compound, space group, method, electron band mass [m_0]
Sn2O3, Aea2, ML-r2SCAN+rVV10, 0.60
In3Tl2RbF12, R-3m, ML-r2SCAN, 0.92
SrNiP2O8, P2/m, ML-r2SCAN+U, 3.2
Rb4La4Ta7ReO28, Pc, ML-r2SCAN, 1.79
Ti2KCs5O7, Pc, ML-r2SCAN, 0.63
Ba8PtSi2O14, C2, ML-r2SCAN, 7.3
CoSI4, P21/c, ML-r2SCAN+U, 5.0
Rb2SbCl3F2, P2_12_12_1, ML-r2SCAN, 2.38
NiVNbO2F8, P2_1/m, ML-r2SCAN, 32
HgCd2Te2Se, Cmc21, ML-r2SCAN+rVV10, 0.068
C15H11BrO2W, P-1, ML-r2SCAN+rVV10, 7.2
Mo16V16O87Se, Cm, ML-r2SCAN+rVV10, 2.21
Cr2SrSe2S2, Pmmn, ML-r2SCAN+rVV10, 1.10
CaAc2PtO5, P4/mbm, ML-r2SCAN, 0.81
Ba6As2PN, P2_1/c, ML-r2SCAN, 0.37
NaH7S4O16, P1, ML-r2SCAN+rVV10, 0.57